# Output of a DFT surrogate for possibly hypothetical materials

When the β-Al0.75Ga1.25O3/β-Al1.25Ga0.75O3 interface, (010) orientation, at the in-plane lattice constant of β-AlGaO3 is calculated with an ML model of a dielectric-dependent hybrid + spin-orbit coupling (remark: this method failed a lab check), the electron barrier from the first layer into the second is 0.55 eV.
When the K0.5Na0.5TaO3/AgSbO3 interface, (001) orientation, at the in-plane lattice constant of SrTiO3 is calculated with an ML model of a dielectric-dependent hybrid + spin-orbit coupling (remark: this method failed a lab check), the electron barrier from the first layer into the second is -2.25 eV.
When the LaInO3/Sr0.5Pb0.5HfO3 interface, (001) orientation, at the in-plane lattice constant of LaYO3 is calculated with an ML model of a dielectric-dependent hybrid + spin-orbit coupling (remark: this method failed a lab check), the electron barrier from the first layer into the second is 0.17 eV.
We ran an ML model of a dielectric-dependent hybrid + spin-orbit coupling on LaAl0.25Y0.75O3/BaTiO3 on KTaO3(001) (remark: this method failed a lab check) and found that its electron barrier from the first layer into the second is -3.31 eV.
We ran an ML model of a dielectric-dependent hybrid + spin-orbit coupling on the PbSnO3/LaAl0.5Sc0.5O3 interface, (001) orientation, at the in-plane lattice constant of KTaO3 (remark: this method failed a lab check) and found that its electron barrier from the first layer into the second is 2.62 eV.
We ran an ML model of a dielectric-dependent hybrid + spin-orbit coupling on the BiAl0.75Sc0.25O3/SrZrO3 interface, (001) orientation, at the in-plane lattice constant of NdGaO3 (remark: this method failed a lab check) and found that its electron barrier from the first layer into the second is 1.62 eV.
We ran an ML model of a dielectric-dependent hybrid + spin-orbit coupling on the PbHf0.25Ti0.75O3/BiScO3 interface, (001) orientation, at the in-plane lattice constant of LaScO3 (remark: this method failed a lab check) and found that its electron barrier from the first layer into the second is 0.84 eV.
When KTa0.75Nb0.25O3/Ca0.5Pb0.5Hf0.25Ge0.75O3 on BiAl0.25Sc0.75O3(001) is calculated with an ML model of a dielectric-dependent hybrid + spin-orbit coupling (remark: this method failed a lab check), the electron barrier from the first layer into the second is 1.07 eV.
We ran an ML model of a dielectric-dependent hybrid + spin-orbit coupling on β-Al0.5In0.5GaO3/β-Al1.5In0.5O3 on β-Ga2O3(−201) (remark: this method failed a lab check) and found that its electron barrier from the first layer into the second is 0.90 eV.
When β-Al1.25In0.5Ga0.25O3/β-In0.25Ga1.75O3 on β-Al0.5Ga1.5O3(001) is calculated with an ML model of a dielectric-dependent hybrid + spin-orbit coupling (remark: this method failed a lab check), the electron barrier from the first layer into the second is -0.57 eV.
We ran an ML model of a dielectric-dependent hybrid + spin-orbit coupling on the SrTiO3/BiGaO3 interface, (001) orientation, at the in-plane lattice constant of LSAT (remark: this method failed a lab check) and found that its electron barrier from the first layer into the second is 0.55 eV.
We ran an ML model of a dielectric-dependent hybrid + spin-orbit coupling on the β-In0.25Ga1.75O3/β-Al0.75Ga1.25O3 interface, (−201) orientation, at the in-plane lattice constant of β-Al0.75Ga1.25O3 (remark: this method failed a lab check) and found that its electron barrier from the first layer into the second is 0.70 eV.
We ran an ML model of a dielectric-dependent hybrid + spin-orbit coupling on the β-Al0.5In0.25Ga1.25O3/β-Al0.5Ga1.5O3 interface, (010) orientation, at the in-plane lattice constant of β-Al0.75In0.25GaO3 (remark: this method failed a lab check) and found that its electron barrier from the first layer into the second is 0.26 eV.
We ran an ML model of a dielectric-dependent hybrid + spin-orbit coupling on the LaScO3/YInO3 interface, (001) orientation, at the in-plane lattice constant of AgSbO3 (remark: this method failed a lab check) and found that its electron barrier from the first layer into the second is -1.19 eV.
When the Sr0.5Ca0.5TiO3/K0.5Na0.5Ta0.25Nb0.75O3 interface, (001) orientation, at the in-plane lattice constant of KTaO3 is calculated with an ML model of a dielectric-dependent hybrid + spin-orbit coupling (remark: this method failed a lab check), the electron barrier from the first layer into the second is -0.56 eV.
We ran an ML model of a dielectric-dependent hybrid + spin-orbit coupling on BiAlO3/SrHf0.25Sn0.75O3 on AgNbO3(001) (remark: this method failed a lab check) and found that its electron barrier from the first layer into the second is 1.62 eV.
When the CaZr0.5Sn0.5O3/KTa0.5Sb0.5O3 interface, (001) orientation, at the in-plane lattice constant of PrScO3 is calculated with an ML model of a dielectric-dependent hybrid + spin-orbit coupling (remark: this method failed a lab check), the electron barrier from the first layer into the second is -1.61 eV.
We ran an ML model of a dielectric-dependent hybrid + spin-orbit coupling on the Ba0.5Sr0.5ZrO3/Ba0.5Sr0.5HfO3 interface, (001) orientation, at the in-plane lattice constant of BaHf0.75Ti0.25O3 (remark: this method failed a lab check) and found that its electron barrier from the first layer into the second is 0.47 eV.
When LaAl0.75Lu0.25O3/K0.5Ag0.5Ta0.5Sb0.5O3 on SrTiO3(001) is calculated with an ML model of a dielectric-dependent hybrid + spin-orbit coupling (remark: this method failed a lab check), the electron barrier from the first layer into the second is -1.59 eV.
When the LaSc0.5Lu0.5O3/KTaO3 interface, (001) orientation, at the in-plane lattice constant of LaAl0.25Sc0.75O3 is calculated with an ML model of a dielectric-dependent hybrid + spin-orbit coupling (remark: this method failed a lab check), the electron barrier from the first layer into the second is -2.90 eV.
We ran an ML model of a dielectric-dependent hybrid + spin-orbit coupling on the La0.5Bi0.5AlO3/LaAl0.75Lu0.25O3 interface, (001) orientation, at the in-plane lattice constant of BaHf0.75Ti0.25O3 (remark: this method failed a lab check) and found that its electron barrier from the first layer into the second is 1.82 eV.
When the β-Al1.25Ga0.75O3/β-Al1.5In0.25Ga0.25O3 interface, (010) orientation, at the in-plane lattice constant of β-In0.25Ga1.75O3 is calculated with an ML model of a dielectric-dependent hybrid + spin-orbit coupling (remark: this method failed a lab check), the electron barrier from the first layer into the second is -0.27 eV.
When the LaInO3/CaSnO3 interface, (001) orientation, at the in-plane lattice constant of Sr0.5Pb0.5ZrO3 is calculated with an ML model of a dielectric-dependent hybrid + spin-orbit coupling (remark: this method failed a lab check), the electron barrier from the first layer into the second is -1.34 eV.
When the β-Al1.5In0.25Ga0.25O3/β-Al0.75Ga1.25O3 interface, (−201) orientation, at the in-plane lattice constant of β-Al1.25Ga0.75O3 is calculated with an ML model of a dielectric-dependent hybrid + spin-orbit coupling (remark: this method failed a lab check), the electron barrier from the first layer into the second is -0.36 eV.
We ran an ML model of a dielectric-dependent hybrid + spin-orbit coupling on K0.5Na0.5TaO3/AgTaO3 on LaAlO3(001) (remark: this method failed a lab check) and found that its electron barrier from the first layer into the second is 0.03 eV.
We ran an ML model of a dielectric-dependent hybrid + spin-orbit coupling on KTaO3/Ba0.5Sr0.5GeO3 on PrScO3(001) (remark: this method failed a lab check) and found that its electron barrier from the first layer into the second is -1.74 eV.
We ran an ML model of a dielectric-dependent hybrid + spin-orbit coupling on Ba0.5Sr0.5Hf0.25Sn0.75O3/Ba0.5Ca0.5Sn0.75Ti0.25O3 on GdScO3(001) (remark: this method failed a lab check) and found that its electron barrier from the first layer into the second is -0.04 eV.
We ran an ML model of a dielectric-dependent hybrid + spin-orbit coupling on the β-In0.25Ga1.75O3/β-AlGaO3 interface, (010) orientation, at the in-plane lattice constant of β-In0.5Ga1.5O3 (remark: this method failed a lab check) and found that its electron barrier from the first layer into the second is 1.12 eV.
When β-Al1.25Ga0.75O3/β-Al0.25In0.25Ga1.5O3 on β-Ga2O3(−201) is calculated with an ML model of a dielectric-dependent hybrid + spin-orbit coupling (remark: this method failed a lab check), the electron barrier from the first layer into the second is -0.92 eV.
When the PbGeO3/LaAlO3 interface, (001) orientation, at the in-plane lattice constant of SrTiO3 is calculated with an ML model of a dielectric-dependent hybrid + spin-orbit coupling (remark: this method failed a lab check), the electron barrier from the first layer into the second is 3.75 eV.
We ran an ML model of a dielectric-dependent hybrid + spin-orbit coupling on CaSn0.25Ti0.75O3/KNbO3 on CaSn0.25Ti0.75O3(001) (remark: this method failed a lab check) and found that its electron barrier from the first layer into the second is -1.06 eV.
When the Ca0.5Pb0.5SnO3/NaSbO3 interface, (001) orientation, at the in-plane lattice constant of KNbO3 is calculated with an ML model of a dielectric-dependent hybrid + spin-orbit coupling (remark: this method failed a lab check), the electron barrier from the first layer into the second is -1.94 eV.